Estimated by a model fitted to DFT

[ML-r2SCAN+rVV10] Pnma Nb2C(100) on P21/c Co2Al9(011): work of separation W_sep = 4.1 J/m^2
[ML-r2SCAN+rVV10] NbAs(103) (I41md)/ZnGa2S4(100) (I-4) stack (remark: this method failed a lab check: work of separation): work of separation W_sep = 0.5 J/m^2
[ML-r2SCAN+rVV10] Mo3Te4(10-11) (R-3)/TeO3(01-12) (R-3c) stack (remark: this method failed a lab check: work of separation): work of separation W_sep = 1.3 J/m^2
[ML-r2SCAN+rVV10] TmMg(110) (Pm-3m)/CaSnO3(01-12) (R-3) stack (remark: this method failed a lab check: work of separation): work of separation W_sep = 2.9 J/m^2
[ML-r2SCAN+rVV10] Ba2ZnN2(101) (I4/mmm)/ThCl4(101) (I41/amd) stack: work of separation W_sep = 0.4 J/m^2
[ML-r2SCAN+rVV10] AuSn(10-10) (P63/mmc)/NbN(10-10) (P-6m2) stack: work of separation W_sep = 1 J/m^2
[ML-r2SCAN+rVV10] Pm-3m ScRh3(110) on P41212 SiO2(100) (remark: this method failed a lab check: work of separation): work of separation W_sep = 2.8 J/m^2
[ML-r2SCAN+rVV10] Sr2NI(0001) (R-3m)/CaF2(111) (Fm-3m) stack: work of separation W_sep = 0.2 J/m^2
[ML-r2SCAN+rVV10] Au(111) (Fm-3m)/MnTiO3(01-12) (R-3) stack (remark: this method failed a lab check: work of separation): work of separation W_sep = 0.9 J/m^2
[ML-r2SCAN+rVV10] KNdTe2(10-14) (R-3m)/Na3OCl(110) (Pm-3m) stack: work of separation W_sep = 0.8 J/m^2
[ML-r2SCAN+rVV10] CaCl2(110) (Pnnm)/PbI2(0001) (P63mc) stack: work of separation W_sep = 0.1 J/m^2
[ML-r2SCAN+rVV10] V6C5(0001) (P3112)/Ru4Si3(010) (Pnma) stack: work of separation W_sep = 4.8 J/m^2
[ML-r2SCAN+rVV10] Rh(001) coating on paratellurite-structured TeO2(101) (remark: this method failed a lab check: a work of adhesion's change between two substrates): work of separation W_sep = 1.3 J/m^2
[ML-r2SCAN+rVV10] SrGa4(112) (I4/mmm)/MoP(0001) (P-6m2) stack: work of separation W_sep = 3.2 J/m^2
[ML-r2SCAN+rVV10] Pm-3m KHgF3(110) on F-43m Li2AgSb(110): work of separation W_sep = 2.2 J/m^2
[ML-r2SCAN+rVV10] VB(010) (Cmcm)/V5Si3(100) (I4/mcm) stack: work of separation W_sep = 5.3 J/m^2
[ML-r2SCAN+rVV10] YH2(110) (Fm-3m)/Ta2Te3(20-1) (C2/m) stack: work of separation W_sep = 1.2 J/m^2
[ML-r2SCAN+rVV10] TiAlN2(001) (P4/mmm) [rock salt (100)]/ZnTe(100) (F-43m) stack (remark: this method failed a lab check: work of separation): work of separation W_sep = 1.1 J/m^2
[ML-r2SCAN+rVV10] ZrIr3(111) (Pm-3m)/SrTiO3(110) (Pm-3m) stack (remark: this method failed a lab check: work of separation): work of separation W_sep = 1.6 J/m^2
[ML-r2SCAN+rVV10] Er2O2Se(0001) (P-3m1)/PbTe(100) (Fm-3m) stack: work of separation W_sep = 0.5 J/m^2
[ML-r2SCAN+rVV10] VB(010) (Cmcm)/Mn2Au(001) (I4/mmm) stack: work of separation W_sep = 4.4 J/m^2
[ML-r2SCAN+rVV10] Pb(100) (Fm-3m)/Nb5Ge3(211) (I4/mcm) stack: work of separation W_sep = 1.9 J/m^2
[ML-r2SCAN+rVV10] YB2(11-20) (P6/mmm)/Ba2Bi2O5(10-1) (P21/c) stack (remark: this method failed a lab check: work of separation): work of separation W_sep = 1.8 J/m^2
[ML-r2SCAN+rVV10] Fm-3m Ir(100) on Fm-3m Au(100): work of separation W_sep = 3.5 J/m^2
[ML-r2SCAN+rVV10] MoP(10-10) (P-6m2)/ZrTe(11-20) (P-6m2) stack: work of separation W_sep = 2 J/m^2
[ML-r2SCAN+rVV10] BaTiO3(210) (P4mm)/SnSe(100) (Pnma) stack: work of separation W_sep = 0.8 J/m^2
[ML-r2SCAN+rVV10] I4/mmm K2HgO2(001) on I41/a CaZnF4(001): work of separation W_sep = 0.4 J/m^2
[ML-r2SCAN+rVV10] Mg(10-10) (P63/mmc)/Fe(110) (Im-3m) stack: work of separation W_sep = 2.6 J/m^2
[ML-r2SCAN+rVV10] CaAgAs(0001) (P-62m)/PbSe(111) (Fm-3m) stack: work of separation W_sep = 1 J/m^2
[ML-r2SCAN+rVV10] P4/nmm HfSiS(001) on R-3c Al2O3(01-12) (remark: this method failed a lab check: work of separation): work of separation W_sep = 1 J/m^2
[ML-r2SCAN+rVV10] Ag2SO4(001) (Fddd)/K3Sb(0001) (P63/mmc) stack: work of separation W_sep = 1.3 J/m^2
[ML-r2SCAN+rVV10] CuTe(001) (Pmmn)/La2BiO2(101) (I4/mmm) stack: work of separation W_sep = 0.7 J/m^2